ML-r2SCAN+rVV10 gives Ag5SbS4 (I4/mcm) a plasma energy ħω_p of 0.76 eV. ML-r²SCAN gives Y2InAgGe2Pd2 (I-4m2) a plasma energy ħω_p of 3.73 eV. ML-r²SCAN predicts that Ag4GeP10 (R3m) has a plasma energy ħω_p of 1.22 eV. ML-r²SCAN gives Pr4Ni25 (P6/mmm) a plasma energy ħω_p of 3.10 eV. ML-r²SCAN gives ZrPtAu (I4mm) a plasma energy ħω_p of 4.52 eV. ML-r²SCAN predicts that NiIr3 (P6_3/mmc) has a plasma energy ħω_p of 5.48 eV. ML-r²SCAN gives Ca6Mg3Zn3Ga2Cu16Sn9 (Cmcm) a plasma energy ħω_p of 3.77 eV. ML-r2SCAN+rVV10 predicts that Sr2Ca2TcSb2N (Cmm2) has a plasma energy ħω_p of 1.83 eV. ML-r²SCAN gives Hf6Ta12Sn3Ge2 (I4mm) a plasma energy ħω_p of 3.35 eV. ML-r²SCAN predicts that La5Ga5Ag2Bi4 (P-1) has a plasma energy ħω_p of 1.81 eV. ML-r²SCAN predicts that IrAuB3 (Cmcm) has a plasma energy ħω_p of 4.05 eV. ML-r²SCAN gives NiRuPt (P4mm) a plasma energy ħω_p of 5.97 eV.